At the ML-r2SCAN+rVV10 level, Ir(111) deposited on GeSe(100) (remark: this method failed a lab check) shows a work of separation of 1.9 J/m².
At the ML-r2SCAN+rVV10 level, Ag(111) deposited on Ti2GaN(0001) (remark: this method failed a lab check) shows a work of separation of 3.4 J/m².